Approximate values from a learned model for possibly hypothetical materials (not simulated directly):

Compound	Symmetry	Theory	Effective mass of holes [m_0]
Ba2AgScO4	P4/mmm	ML-r2SCAN	1.5